1. amorphous Hf0.8Be0.2O1.8/ML WSe2 gate stack: ML-r²SCAN with hybrid band edges (remark: a learned potential made the glass; this method failed a lab check) electron barrier from WSe2 into Hf0.8Be0.2O1.8 1.70 eV